LiAlI4O12 (space group P-1, No. 2) was studied in ML-HSE06, where its predicted band gap equals 4.81 eV.

Within ML-r2SCAN+rVV10, the Pd(001)/TiC(110) (rock salt structure) interface (remark: this method failed a lab check) is found to have a work of separation of 4.54 J/m².

Within ML-r2SCAN+rVV10 with HSE06 band edges, the Cu2ZnSiS4(110)/ThOSe(001) interface is found to have a valence offset (film less substrate) of 0.53 eV.

Within ML-r2SCAN, a (001)-oriented PdNa2Br4 surface (space group P4/ncc, No. 130) is found to have a surface energy of 0.14 J/m².

Within ML-r2SCAN+U, a (001)-oriented Nb2MnSrLi2O8 surface (space group P21/c, No. 14) is found to have a surface energy of 1.01 J/m².

amorphous Nb77Zr23 oxide was studied in ML-r2SCAN (remark: a learned potential made the glass), where its static dielectric constant equals 23.3.

TaGa2SbO8 (space group Cmmm, No. 65) was studied in ML-r2SCAN, where its electron effective mass equals 0.54 electron masses.

Within ML-r2SCAN+rVV10, PtCoB (space group I4/m) is found to have a shear modulus of 72 GPa.

Within ML-r2SCAN, the neutral N vacancy (VN) in Th2ScN3Se (space group R3m, No. 160) (under nitrogen-rich conditions) is found to have a formation energy of 3.61 eV.

Within ML-r2SCAN, WBe4Zr3Mg3N10 (space group Pnma, No. 62) is found to have an electronic permittivity by r2SCAN of 8.5.

Within ML-r2SCAN+rVV10, SrCdO2H2Cl2 (space group P3m1, No. 156) is found to have an electron effective mass of 0.42 electron masses.

Within ML-HSE06, RhRbCsF6 (space group P3m1, No. 156) is found to have a predicted band gap of 2.32 eV.

Within ML-r2SCAN+rVV10, a (10-1)-oriented WSb2O6 surface (space group C2/m, No. 12) (from the bulk band edges) is found to have an ionization energy of 6.49 eV.

Within ML-PBE0, CaSc4Al6O16 (space group C2/m) is found to have a predicted band gap of 6.66 eV.

PtTl8UO9 (space group Cmcm, No. 63) was studied in ML-r2SCAN, where its predicted band gap equals 1.03 eV.

the Fe(110)/WB(112) (α-MoB structure) interface was studied in ML-r2SCAN+rVV10 (remark: this method failed a lab check), where its work of separation equals 4.62 J/m².